Calculated results with some random noise added

4H-SiC, B on C's site next to Ge on Si's site | approximate HSE06 | defect-pair binding energy for B_C(0) + Ge_Si(0) → B_C–Ge_Si(0): 0.67 eV
monoclinic HfO2 [P21/c], one Al atom in place of a host Hf atom next to Si substituting for Hf | approximate HSE06 (remark: the host may rearrange around Al_Hf–Si_Hf(+2); the host may rearrange around Al_Hf(+1)) | pair binding energy at total charge +2: 0.74 eV
monoclinic ZrO2 [P21/c], Sc on Zr's site next to a vacancy of O | approximate HSE06 | neutral complex dissociation energy: 3.32 eV
β-Ga2O3 [C2/m], F_O substitution paired with a Ti_Ga substitution | approximate HSE06 | binding energy (positive if they attract) (F_O(+1) + Ti_Ga(0) → F_O–Ti_Ga(+1)): 0.12 eV
wurtzite GaN, complex of an empty Ga lattice site and the Sn-on-Ga substitution at nearest-neighbour separation | approximate HSE06 | binding energy for Sn_Ga(+1) + v_Ga(-1) → Sn_Ga–v_Ga(0): 0.63 eV
wurtzite AlN [P63mc], Be_Al-Y_Al complex | approximate HSE06 | Fermi-level-dependent binding energy at mid-gap: 0.32 eV
diamond cubic Si, interstitial H paired with one Zn atom in place of a host Si atom at nearest-neighbour distance | approximate HSE06 | binding energy (positive if they attract) (Fermi level at mid-gap): 1.7 eV
Hf0.5Zr0.5O2 in hafnia's polar orthorhombic form, with Hf and Zr in alternate (001) planes, C on O's site next to La on Hf's site | approximate HSE06 | binding energy (positive if they attract) (between neutral defects): 3.33 eV